Zr3Sc9Ir2Ru10 (Immm, #71) | ML-r2SCAN | rms band velocity at the Fermi level: 6.5 ×10⁵ m/s
PdSn2Pb5 (C2/m, #12) | ML-r2SCAN | rms band velocity at the Fermi level: 7.6 ×10⁵ m/s
MgZn2-type ScRu2 | ML-r2SCAN | rms band velocity at the Fermi level: 3.2 ×10⁵ m/s
BaSrPd2Ga2 (P-3m1, #164) | ML-r2SCAN | rms band velocity at the Fermi level: 5.9 ×10⁵ m/s
CaLa2Pd2 (P4/mbm, #127) | ML-r2SCAN | rms band velocity at the Fermi level: 3.1 ×10⁵ m/s
Ti2PtAuBN (P-3m1, #164) | ML-r2SCAN | rms band velocity at the Fermi level: 3.9 ×10⁵ m/s
CaPtRuGa2 (I-4m2, #119) | ML-r2SCAN | rms band velocity at the Fermi level: 4.5 ×10⁵ m/s
Ba8Ni2Au (C2/m, #12) | ML-r2SCAN | rms band velocity at the Fermi level: 2.5 ×10⁵ m/s
La2Rh2Cu (Immm, #71) | ML-r2SCAN | rms band velocity at the Fermi level: 4.5 ×10⁵ m/s
TaZn2Ga3Fe2Co4 (R3, #146) | ML-r2SCAN | rms band velocity at the Fermi level: 2.4 ×10⁵ m/s
La4ZnPt3 (C2/m, #12) | ML-r2SCAN | rms band velocity at the Fermi level: 3.9 ×10⁵ m/s
Sc2ZrSnN (P4/mmm, #123) | ML-r2SCAN | rms band velocity at the Fermi level: 3.7 ×10⁵ m/s
ZrSc7Zn6Ag6 (P-3m1, #164) | ML-r2SCAN | rms band velocity at the Fermi level: 2.6 ×10⁵ m/s
Ca3CoAl3Ge2 (P-62m) | ML-r2SCAN | rms band velocity at the Fermi level: 3.5 ×10⁵ m/s
Ni2CdP2 (C2/m) | ML-r2SCAN | rms band velocity at the Fermi level: 5.7 ×10⁵ m/s
Nb3Cu2Si2Ir5Rh (Pn-3, #201) | ML-r2SCAN | rms band velocity at the Fermi level: 2.8 ×10⁵ m/s
orthorhombic Zr7Ni10 (Cmce, #64) | ML-r2SCAN | rms band velocity at the Fermi level: 1.9 ×10⁵ m/s
MgPtCrO6 (C2/c, #15) | ML-r2SCAN+U | rms band velocity at the Fermi level: 1.5 ×10⁵ m/s
Sc2MnAl3 (R-3m) | ML-r2SCAN | rms band velocity at the Fermi level: 3.7 ×10⁵ m/s
ZrAlCoIr (F-43m, #216) | ML-r2SCAN | rms band velocity at the Fermi level: 5.1 ×10⁵ m/s
Ca3Cu4Zn2 (C2/m, #12) | ML-r2SCAN | rms band velocity at the Fermi level: 6.1 ×10⁵ m/s
Cd6In2NF (Fm-3m) | ML-r2SCAN | rms band velocity at the Fermi level: 8 ×10⁵ m/s
Ba6Cu2Al (Immm, #71) | ML-r2SCAN | rms band velocity at the Fermi level: 2.1 ×10⁵ m/s
Co2MnPb (Fm-3m) | ML-r2SCAN | rms band velocity at the Fermi level: 5.4 ×10⁵ m/s
Ca4Ga20SiPd4 (I4/mmm, #139) | ML-r2SCAN | rms band velocity at the Fermi level: 6.6 ×10⁵ m/s
CaTi2Sb4As2 (P63/mmc, #194) | ML-r2SCAN+rVV10 | rms band velocity at the Fermi level: 4.0 ×10⁵ m/s
Hf6AlSn2 (P-62m) | ML-r2SCAN | rms band velocity at the Fermi level: 3.8 ×10⁵ m/s
Fe12GeIr14 (Amm2, #38) | ML-r2SCAN | rms band velocity at the Fermi level: 2.5 ×10⁵ m/s
Mg4BiSb3Pd4Rh4 (I4/mmm, #139) | ML-r2SCAN | rms band velocity at the Fermi level: 4.9 ×10⁵ m/s
U4Ti2BAsN7 (Cm, #8) | ML-r2SCAN | rms band velocity at the Fermi level: 1.5 ×10⁵ m/s
Ba2SrFe3Si3 (Immm, #71) | ML-r2SCAN | rms band velocity at the Fermi level: 1.9 ×10⁵ m/s
RuRh5Pd2 (I4/mmm, #139) | ML-r2SCAN | rms band velocity at the Fermi level: 4.2 ×10⁵ m/s